Machine-learning estimates, not calculations

estimated r2SCAN+rVV10 predicts that I4/mcm Hf2Si(001) on I-42m V3S(110) has a work of separation W_sep of 3.57 J/m2.
estimated r2SCAN+rVV10 predicts that Ce(001) on a CaZrO3(001) substrate (remark: this method failed a lab check: a work of adhesion's change between two substrates) has a work of separation W_sep of 1.62 J/m2.
estimated r2SCAN+rVV10 gives HfN(100) grown on Fe(110) a work of separation W_sep of 2.91 J/m2.
estimated r2SCAN+rVV10 predicts that Pm-3m NiAl(110) on P-1 Mg2V2O7(001) (remark: this method failed a lab check: work of separation) has a work of separation W_sep of 0.85 J/m2.
estimated r2SCAN+rVV10 gives TaB2(10-11) grown on BeS(110) (remark: this method failed a lab check: work of separation) a work of separation W_sep of 0.71 J/m2.
estimated r2SCAN+rVV10 gives P6222 NbSi2(10-10) on Fm-3m KBr(100) (remark: this method failed a lab check: work of separation) a work of separation W_sep of 0.66 J/m2.
estimated r2SCAN+rVV10 predicts that Ti3InN(100) grown on PtGe(011) has a work of separation W_sep of 3.02 J/m2.
estimated r2SCAN+rVV10 predicts that YB6(110) grown on ferroelectric orthorhombic ZrO2(110) (remark: this method failed a lab check: work of separation) has a work of separation W_sep of 1.75 J/m2.
estimated r2SCAN+rVV10 gives ZrSi2(001) grown on PaN(100) a work of separation W_sep of 2.27 J/m2.
estimated r2SCAN+rVV10 predicts that CuMnAs(001) grown on ZrSe3(001) (remark: this method failed a lab check: work of separation) has a work of separation W_sep of 1.36 J/m2.
estimated r2SCAN+rVV10 predicts that Mo(110) on an YOF(0001) substrate (remark: this method failed a lab check: a work of adhesion's change between two substrates) has a work of separation W_sep of 0.6 J/m2.
estimated r2SCAN+rVV10 gives TiRe(110) grown on LaMg2(111) a work of separation W_sep of 2.92 J/m2.
estimated r2SCAN+rVV10 predicts that Sn(100) grown on InN(11-20) (remark: this method failed a lab check: work of separation) has a work of separation W_sep of 1.58 J/m2.
estimated r2SCAN+rVV10 predicts that CuPd(110) on HfN(001) (rock salt structure) (remark: this method has passed no lab check, and failed one on pairs that react) has a work of separation W_sep of 3.38 J/m2.
estimated r2SCAN+rVV10 predicts that TaTe4(100) grown on ScRh3(111) has a work of separation W_sep of 1.88 J/m2.
estimated r2SCAN+rVV10 gives MoN(10-10) grown on Pd7Se2(001) a work of separation W_sep of 2.78 J/m2.
estimated r2SCAN+rVV10 predicts that Au(110) grown on CuAl(10-1) has a work of separation W_sep of 3.09 J/m2.
estimated r2SCAN+rVV10 predicts that P-3m1 Ti2O(10-10) on I4/mcm CuAl2(211) has a work of separation W_sep of 3.83 J/m2.
estimated r2SCAN+rVV10 predicts that Na(110) on a KCl(001) substrate (remark: this method failed a lab check: a work of adhesion's change between two substrates) has a work of separation W_sep of 0.17 J/m2.
estimated r2SCAN+rVV10 predicts that Pnnm Pd2B(010) on Pm-3m CoAl(110) has a work of separation W_sep of 3.27 J/m2.
estimated r2SCAN+rVV10 gives B13C2(01-12) grown on ZnGeN2(010) (remark: this method failed a lab check: work of separation) a work of separation W_sep of 4.21 J/m2.
estimated r2SCAN+rVV10 predicts that Sb2Te2Se(0001) grown on Y6WO12(10-11) has a work of separation W_sep of 0.38 J/m2.
estimated r2SCAN+rVV10 predicts that ZnSnO3(11-20) grown on SrTa2O6(100) has a work of separation W_sep of 1.57 J/m2.
estimated r2SCAN+rVV10 predicts that I4/mmm HfH2(101) on P-31m Ta2N(0001) has a work of separation W_sep of 3.67 J/m2.
estimated r2SCAN+rVV10 gives Pm-3m ErMg(100) on Pm-3m TmMg(100) a work of separation W_sep of 2.71 J/m2.
estimated r2SCAN+rVV10 gives VNi3(101) grown on Au(110) a work of separation W_sep of 4.24 J/m2.
estimated r2SCAN+rVV10 gives V3Sn(100) grown on TbZn(100) a work of separation W_sep of 3.46 J/m2.
estimated r2SCAN+rVV10 gives CoAl(110) grown on SiSe2(110) (remark: this method failed a lab check: work of separation) a work of separation W_sep of 0.46 J/m2.
estimated r2SCAN+rVV10 gives HfSe2(0001) grown on Sr2ZnN2(001) a work of separation W_sep of 0.61 J/m2.
estimated r2SCAN+rVV10 gives RbLuS2(0001) grown on Al4C3(0001) a work of separation W_sep of 0.26 J/m2.
estimated r2SCAN+rVV10 gives Ti3AlC2(0001) grown on Ca4As2O(001) (remark: this method failed a lab check: work of separation) a work of separation W_sep of 1.5 J/m2.
estimated r2SCAN+rVV10 gives MoSi2(001) grown on AlGaN2(010) [wurtzite (10-10)] (remark: this method failed a lab check: work of separation) a work of separation W_sep of 2.95 J/m2.